Rough figures, taken from calculations and perturbed at random.

Our approximate r2SCAN with HSE06 band edges estimate of the p-type SBH for the TaRu/H-terminated diamond (111) interface (remark: this method failed its lab check) is 1.70 eV.
Estimated p-type SBH for crystalline IrZn on amorphous HfO2 with 7 O/nm² between them (remark: a learned potential made the glass; doubtful) (approximate r2SCAN with HSE06 band edges): 2.86 eV.
Modelling Rh (100) on a Hg2GeSe4 (001) substrate (remark: this method failed a lab check: a barrier's change between two metals on one substrate) with approximate r2SCAN+rVV10 with HSE06 band edges, one finds that the p-type SBH is about 1.09 eV.
Evaluating the p-type SBH for TaSn2 on ZnSe(001) (remark: this method failed its lab check) with approximate r2SCAN with HSE06 band edges gives about 1.45 eV.
Modelling La on BAs(110) (remark: this method failed a lab check: a barrier's change between two contacts on one III–V crystal; this method failed a lab check: a barrier's change between two nitrides or other such compounds on Si or Ge) with approximate r2SCAN with HSE06 band edges, one finds that the p-type SBH is 0.29 eV.
